Compound	Symmetry	Theory	Formation energy [eV/atom]
Zr(Si2S6)2	I41/a	ML-r2SCAN+rVV10	-0.78
Y2NiAs2	P63/m	ML-r²SCAN	-1.35
Si4Ge7Ir3Rh7	Pca21	ML-revTPSS	-0.57
Bi4SeS2	R-3m	ML-r²SCAN	-0.29
Be2PoTe	I-42d	ML-r2SCAN+rVV10	-0.27
Sr2CaGa2	R-3m	ML-r²SCAN	-0.36
ScCoCu	I4mm	ML-r²SCAN	-0.12
TlInF6	Pmn21	ML-r²SCAN	-2.37
Ca2VS4	Pnma	ML-r²SCAN	-1.76
ScHf2Cu4Ge4	Immm	ML-r²SCAN	-0.49
K6Tl5InBr18	P1	ML-r2SCAN+rVV10	-1.27
HfMg6Nb	P4/mmm	ML-r²SCAN	0.12